# Output of a DFT surrogate for materials that may not exist (not calculations)

ML-r2SCAN+rVV10 predicts that KRb2SbBr6 (space group I-4m2) has a hole effective mass mh* in the (001) plane of 3.2 m_0.
ML-r2SCAN+U gives MnTe2Pb3O10 (space group Cmme) an energy change from FM to the most stable non-FM ordering of -5 meV per magnetic atom.
ML-r²SCAN predicts that orthorhombic CuGeNO (space group Pmc21, No. 26) has a clamped-ion polarisability of 7.1 Å³ per formula unit.
ML-r2SCAN+rVV10 with HSE06 band edges predicts that R-3m CdCl2(0001) on F-43m GaAs(111)B, fit 2 has a CBO (film − the substrate) of -0.87 eV.
ML-r²SCAN predicts that rhombohedral Al26Ca2Co4Sr5 (space group R3m, No. 160) has an imaginary part of the interband dielectric function at 2 eV of 26.7.
ML-r²SCAN predicts that monoclinic Ho2Sc3Si4 (space group P21/c, No. 14) has an unscreened Drude plasma frequency ħω_p of 1.94 eV.
ML-PBEsol+U gives rhombohedral CO3Rh (space group R-3c, No. 167) a normal-incidence reflectance below the band gap of 0.196.
ML-r2SCAN+U gives Cu6FeS8 (space group Fm-3m) a 650 nm reflectance of 38.2 %.
ML-HSE06 predicts that AlIn7Pt4 (space group C2/m) has a ρ of 10.3 g/cm3.
ML-r²SCAN gives La2Pt3InSn4 (space group P-4m2) an incompressibility K of 101 GPa.
ML-r2SCAN+U predicts that monoclinic Ag2NiRhS4 (space group P2/m, No. 10) has an elastic constant C13 of 64 GPa.
ML-r2SCAN and r2SCAN+rVV10 predicts that tetragonal S2Se3Te4Tl6 (space group P42/m, No. 84) has a refractive index n of 3.71.